Surrogate-model predictions

compound, theory, ideal work of separation (W_sep) [J/m^2]
R-3 BaSnF6(10-10) on P42/nmc HfO2(001), ML-predicted r2SCAN+rVV10, 1.18
CaZnF₄(112)/RbDyO₂(101̄4), ML-predicted r2SCAN+rVV10, 0.9
TiSi(001)/Pd(110), ML-predicted r2SCAN+rVV10, 4.15
TlInSe₂(110)/CeO₂(111), ML-predicted r2SCAN+rVV10, 0.62